Estimated by a model fitted to DFT

Ta(110)–SrMoO4(112) interface | ML-estimated r2SCAN+rVV10 (remark: this method failed a lab check: a work of adhesion's change between two substrates) | work of separation 1.9 J/m²
Fm-3m BaF2(110) on F-43m ZnS(110) | ML-estimated r2SCAN+rVV10 | work of separation 0.45 J/m²
InTe(111) (Fm-3m)/K(111) (Im-3m) | ML-estimated r2SCAN+rVV10 | work of separation 1.21 J/m²
VB(111) (Cmcm)/YOF(0001) (R-3m) | ML-estimated r2SCAN+rVV10 (remark: this method failed a lab check: work of separation) | work of separation 0.74 J/m²
CoSn2(101) (I4/mcm)/SiC(110) (F-43m) | ML-estimated r2SCAN+rVV10 (remark: this method failed a lab check: work of separation) | work of separation 2.63 J/m²
LaZn(110) (Pm-3m)/Hf3Ge(100) (P42/n) | ML-estimated r2SCAN+rVV10 | work of separation 2.68 J/m²
MoN(10-11) (P63mc)/Ba4As2O(101) (I4/mmm) | ML-estimated r2SCAN+rVV10 (remark: this method failed a lab check: work of separation) | work of separation 1.28 J/m²
Cu3Au(110) (Pm-3m)/Mg2GeO4(111) (Fd-3m) | ML-estimated r2SCAN+rVV10 (remark: this method failed a lab check: work of separation) | work of separation 1.69 J/m²
Sb2TeSe2(0001) (R3m)/Bi2O2Se(112) (I4/mmm) | ML-estimated r2SCAN+rVV10 | work of separation 0.34 J/m²
NbP(103) (I41md)/TiO(001) (C2/m) | ML-estimated r2SCAN+rVV10 | work of separation 2.45 J/m²
Cs(100) (Im-3m)/V(100) (Im-3m) | ML-estimated r2SCAN+rVV10 | work of separation 0.67 J/m²
RbSmSe2(10-11) (R-3m)/BaTe2(112) (I4/mcm) | ML-estimated r2SCAN+rVV10 | work of separation 0.49 J/m²
Sr2Nb5O9(001) (P4/mmm)/HfIr3(100) (Pm-3m) | ML-estimated r2SCAN+rVV10 | work of separation 2.32 J/m²
Pt2Si(101) (I4/mmm)/ZrTe(10-11) (P-6m2) | ML-estimated r2SCAN+rVV10 | work of separation 2.9 J/m²
Fm-3m ScSb(100) on P21/c As2Se3(010) | ML-estimated r2SCAN+rVV10 (remark: this method failed a lab check: work of separation) | work of separation 0.53 J/m²
Fd-3m Bi2Ir2O7(111) on Fm-3m Rb2PtCl6(111) | ML-estimated r2SCAN+rVV10 (remark: this method failed a lab check: work of separation) | work of separation 0.87 J/m²
Ag(111) (Fm-3m)/BiNbO4(100) (Pnna) | ML-estimated r2SCAN+rVV10 (remark: this method failed a lab check: work of separation) | work of separation 0.81 J/m²
Immm Nb3B4(001) on P4/mmm K2PtCl4(001) | ML-estimated r2SCAN+rVV10 (remark: this method failed a lab check: work of separation) | work of separation 1.62 J/m²
YNi2(100) (Fd-3m)/HfTe2(0001) (P-3m1) | ML-estimated r2SCAN+rVV10 | work of separation 1.45 J/m²
AlF3(01-12) (R-3c)/Sr4As2O(001) (I4/mmm) | ML-estimated r2SCAN+rVV10 | work of separation 0.64 J/m²
Fd-3m ZrW2(111) on Fm-3m Li2Te(111) | ML-estimated r2SCAN+rVV10 (remark: this method failed a lab check: work of separation) | work of separation 1.39 J/m²
Cmc21 Cs2S3(110) on R-3m NaTmS2(0001) | ML-estimated r2SCAN+rVV10 | work of separation 0.53 J/m²
Fm-3m Pd(111) on F-43m InSb(100) | ML-estimated r2SCAN+rVV10 (remark: this method failed a lab check: work of separation) | work of separation 2.45 J/m²
TaNi3(001) (Pmmn)/InTe(111) (Fm-3m) | ML-estimated r2SCAN+rVV10 | work of separation 2.28 J/m²